Machine-learning estimates, not calculations

1. Fm-3m YSb(100) on R3m GeTe(11-20): ML-r2SCAN+rVV10 (remark: this method failed a lab check: work of separation) separation work 0.8 J/m^2
2. Pm-3m FeRh(110) on P42/mnm CrO2(110): ML-r2SCAN+rVV10 separation work 2.4 J/m^2
3. hexagonal molybdenum mononitride (10-11)/orthorhombic hafnium pentatelluride (021) interface: ML-r2SCAN+rVV10 separation work 1.4 J/m^2
4. cubic titanium carbide (100)/cubic aluminum antimonide (100) interface: ML-r2SCAN+rVV10 (remark: this method failed a lab check: work of separation) separation work 1.3 J/m^2
5. P6/mmm ScB2(0001) on R-3 MgPSe3(0001): ML-r2SCAN+rVV10 (remark: this method failed a lab check: work of separation) separation work 2.7 J/m^2
6. cubic copper(110)/rhombohedral calcium hexafluoroplatinate (01-12) interface: ML-r2SCAN+rVV10 (remark: this method failed a lab check: work of separation) separation work 1.1 J/m^2
7. Pm-3m TiRu(100) on I4/mmm In(110): ML-r2SCAN+rVV10 separation work 3.5 J/m^2
8. orthorhombic zirconium pentatelluride (021)/trigonal barium antimonate (10-11) interface: ML-r2SCAN+rVV10 (remark: this method failed a lab check: work of separation) separation work 0.2 J/m^2
9. Cmcm CrB(111) on P4/nmm AgLaOS(001): ML-r2SCAN+rVV10 (remark: this method failed a lab check: work of separation) separation work 1.7 J/m^2
10. titanium disilicide (021) [Cmcm]/tetragonal Ga2AsP(112) [zincblende (110)] interface: ML-r2SCAN+rVV10 (remark: this method failed a lab check: work of separation) separation work 1.4 J/m^2
11. orthorhombic SrSn(010)/tetragonal dicobalt boride (211) interface: ML-r2SCAN+rVV10 separation work 1.8 J/m^2
12. tetragonal tantalum phosphide (001)/cubic gallium nitride (110) interface: ML-r2SCAN+rVV10 (remark: this method failed a lab check: work of separation) separation work 3.7 J/m^2
13. cubic YPd3(110)/cubic V3Ge(110) interface: ML-r2SCAN+rVV10 separation work 4.4 J/m^2
14. Fm-3m Rb2PtCl6(111) on I-42m Zr3GeO8(001): ML-r2SCAN+rVV10 separation work 0.3 J/m^2
15. tetragonal ditungsten boride (211)/tetragonal lead titanate (100) interface: ML-r2SCAN+rVV10 (remark: this method failed a lab check: work of separation) separation work 2.4 J/m^2
16. cubic aluminum(100)/cubic SiGe(110) interface: ML-r2SCAN+rVV10 (remark: this method failed a lab check: work of separation) separation work 2 J/m^2
17. tetragonal tin(IV) fluoride (001)/tetragonal Si3Ge(210) [diamond structure (310)] interface: ML-r2SCAN+rVV10 separation work 1.4 J/m^2
18. trigonal Sb2Te(0001)/cubic CuAu3(111) interface: ML-r2SCAN+rVV10 separation work 1.1 J/m^2
19. orthorhombic strontium yttrium oxide (001)/rhombohedral aluminum fluoride (01-12) interface: ML-r2SCAN+rVV10 separation work 1.3 J/m^2
20. cubic PaAs(100)/cubic strontium titanate (100) interface: ML-r2SCAN+rVV10 (remark: this method failed a lab check: work of separation) separation work 2.4 J/m^2
21. cubic vanadium dihydride (111)/rhombohedral nickel titanate (0001) interface: ML-r2SCAN+rVV10 (remark: this method failed a lab check: work of separation) separation work 1.9 J/m^2
22. orthorhombic tungsten ditelluride (001)/rhombohedral trinickel diselenide (10-11) interface: ML-r2SCAN+rVV10 separation work 0.4 J/m^2
23. orthorhombic copper diselenide (010)/cubic palladium diarsenide (100) interface: ML-r2SCAN+rVV10 separation work 0.8 J/m^2
24. rhombohedral AgScO2(01-12)/orthorhombic Ca3AsN(100) interface: ML-r2SCAN+rVV10 separation work 1.2 J/m^2